These calculated values have been blurred a little, so none is exact

When a vacant In site next to a vacant P site (VIn–VP) in zinc-blende InP is calculated with approximate hybrid DFT (HSE06) (remark: v_In–v_P(+2) can rearrange into a lower defect; at or just beyond a band edge in HSE06), the transition level above valence band (+2/+1) is 0.23 eV. When Al incorporated on the Hf sublattice next to La incorporated on the Hf sublattice (AlHf–LaHf) in monoclinic HfZrO4 [Pc] (an ordered alloy) is calculated with approximate hybrid DFT (HSE06) (remark: the host may rearrange around Al_Hf–La_Hf(+2); the host may rearrange around Al_Hf–La_Hf(+1)), the transition level above valence band (+2/+1) is 0.98 eV. We ran approximate hybrid DFT (HSE06) on In incorporated on the Hf sublattice next to Si incorporated on the Hf sublattice (InHf–SiHf) in monoclinic HfO2 [P2_1/c] (remark: the host may rearrange around In_Hf–Si_Hf(+1); the host may rearrange around In_Hf–Si_Hf(+2)) and found that its transition level above valence band (+2/+1) is 0.3 eV. When Ag incorporated on the Zn sublattice next to a vacant Zn site (AgZn–VZn) in wurtzite ZnO [P6_3mc] is calculated with approximate hybrid DFT (HSE06), the transition level below conduction band (-2/-3) is -0.25 eV. We ran approximate hybrid DFT (HSE06) on Ca incorporated on the Ga sublattice next to Ge incorporated on the Ga sublattice (CaGa–GeGa) in β-Ga2O3 [C2/m] and found that its binding energy (positive if they attract) (Ca_Ga(-1) + Ge_Ga(+1) → Ca_Ga–Ge_Ga(0)) is 0.51 eV. We ran approximate hybrid DFT (HSE06) on Be incorporated on the Al sublattice next to H in an interstitial position (Be_Al–H_i) in zinc-blende AlAs [F-43m] (remark: Be_Al–H_i(-2) is lower with its parts further apart) and found that its binding energy (positive if they attract) (Fermi level at the conduction band's bottom) is -0.7 eV. When Hf incorporated on the Zr sublattice next to La incorporated on the Zr sublattice (HfZr–LaZr) in monoclinic ZrO2 is calculated with approximate hybrid DFT (HSE06) (remark: the host may rearrange around Hf_Zr–La_Zr(+1)), the transition level above valence band (+1/0) is 0.09 eV. We ran approximate hybrid DFT (HSE06) on Zn on Ga's site next to a vacancy of O in InGaZnO4 [P2/m] (an ordered alloy) and found that its binding energy (positive if they attract) (between neutral defects) is 2.51 eV. We ran approximate hybrid DFT (HSE06) on Ga incorporated on the Al sublattice next to Mg incorporated on the Al sublattice (GaAl–MgAl) in θ-Al2O3 and found that its binding energy (positive if they attract) (Fermi level at the conduction band's bottom) is -0.16 eV. When W diffusing interstitially in bixbyite Y2O3 [Ia-3] (q = +2, unpaired electrons: 2) is calculated with approximate DFT (r2SCAN), the migration barrier (in all three dimensions) is 2.45 eV. When Zr incorporated on the In sublattice next to a vacant In site (ZrIn–VIn) in bixbyite In2O3 is calculated with approximate hybrid DFT (HSE06), the binding energy (positive if they attract) (Zr_In(+1) + v_In(-3) → Zr_In–v_In(-2)) is 1.57 eV. We ran approximate hybrid DFT (HSE06) on Ge on Si's site next to Ti on Si's site in β-Si3N4 [P63/m] (remark: Ge_Si–Ti_Si(-3) has rearranged away from the named sites; some electrons of Ge_Si–Ti_Si(-3) may be the host's own) and found that its transition level above valence band (-1/-3) is 5.15 eV. When the vacancy (VGe) in diamond-cubic Ge [Fd-3m] is calculated with approximate hybrid DFT (HSE06), the transition level above valence band (0/-1) is 0.23 eV. When P on Si's site next to interstitial C in 4H-SiC [P63mc] is calculated with approximate hybrid DFT (HSE06), the transition level above valence band (0/-1) is 2.41 eV. We ran approximate hybrid DFT (HSE06) on Hf incorporated on the Al sublattice next to Si incorporated on the Al sublattice (HfAl–SiAl) in rhombohedral LaAlO3 [R-3c] and found that its binding energy (positive if they attract) (between neutral defects) is -0.59 eV. When B incorporated on the Si sublattice next to N incorporated on the O sublattice (BSi–NO) in hafnon (HfSiO4) is calculated with approximate hybrid DFT (HSE06), the binding energy (positive if they attract) (B_Si(-1) + N_O(-1) → B_Si–N_O(-2)) is -0.71 eV.